# Values estimated by a neural network for materials that may not exist (not simulated directly)

| Compound | Symmetry | Case | Method | Remark | Result |
|---|---|---|---|---|---|
| a-Ge19Sb4Se6Te71 | - | - | ML-r2SCAN+D3 | a learned potential made the glass | predicted band gap (tail states excluded) 0.96 eV |
| ZnGeSiO5 | P-1, #2 | O vacancy (V_O) | ML-DD-RSH-CAM | further charges may be stable | (0/+) defect level above the top of the valence band 4.83 eV |
| LiB3O5 | P21 | (101) surface | ML-r²SCAN | - | ionization energy 7.09 eV |
| a-C35H17Zr48 (ρ = 2.680 g/cm³) | - | - | ML-r²SCAN | a learned potential made the glass | static k value 16.6 |
| GeLa4Te7 | P-3m1, #164 | Te vacancy migration, ion charge: -2, path: the easiest | ML-HSE06 on a learned potential's paths | - | migration energy barrier 1.15 eV |
| MgPd5Zn6 | Immm, #71 | - | ML-r²SCAN | - | predicted band gap 0.00 eV |
| (100)-oriented CaMgInGa surface | F-43m, #216 | - | ML-r²SCAN | - | work function Φ 3.63 eV |
| a-Ge17Se72Si11 | - | - | ML-r2SCAN+D3 | a learned potential made the glass | formation energy per atom -0.22 eV per atom |
| amorphous HfO2 covered by In3Sr | - | - | ML-r²SCAN | a learned potential made the glass | unrelaxed W_sep 1.64 J/m2 |
| a-Si0.57La0.43O1.785 | - | - | ML-HSE | a learned potential made the glass | predicted electronic band gap taking tail states into account 5.78 eV |
| TaAl9VGe6C | C2/m, #12 | - | ML-GGA-PBEsol | - | B_0 99 GPa |
| Al14Ga79Zr7 metallic glass | - | - | ML-r²SCAN | a learned potential made the glass | formation energy per atom -0.01 eV per atom |